| formula | symmetry | method | distance to the next valence band [eV] |
|---|---|---|---|
| Y2Sc3NbO10 (yttrium scandium niobium oxide) | P1 | ML-DFT-r2SCAN | 0.034 |
| Lu2Zr3Sc2O12 (lutetium zirconium scandium oxide) | P-1 | ML-DFT-r2SCAN | 0.004 |
| AtBiTe | P3m1 | ML-r2SCAN+rVV10 | 0.414 |
| AgMg2InS4 | I-42m | ML-r2SCAN+rVV10 | 0.021 |
| TeS2 | C2 | ML-r2SCAN+rVV10 | 0.412 |
| Rb3CaZn2InF12 | C2221 | ML-DFT-r2SCAN | 0.005 |
| SrPd3Hf4O12 (strontium palladium hafnium oxide) | C2/c | ML-DFT-r2SCAN | 0.003 |
| TmAg2H7C10O12 | Pnma | ML-r2SCAN+rVV10 | 0.000 |
| Re2H6N6O2 | R3 | ML-r2SCAN+rVV10 | 0.105 |
| Cl2H2Zn | P42/mmc | ML-r2SCAN+rVV10 | 0.002 |
| C8H10O8V2Nb | P21/c | ML-r2SCAN+rVV10 | 0.001 |
| KScIn2Cl6 | R-3 | ML-r2SCAN+rVV10 | 0.079 |
| Ca2GaRhO5 (calcium gallium rhodium oxide) | Cmc21 | ML-DFT-r2SCAN | 0.005 |
| BBaF2GaO3 | P63/m | ML-DFT-r2SCAN | 0.000 |
| Cd7I7Po3Rb3Si | P21 | ML-r2SCAN+rVV10 | 0.042 |
| Li22H18Si4O6 | P-1 | ML-r2SCAN+rVV10 | 0.644 |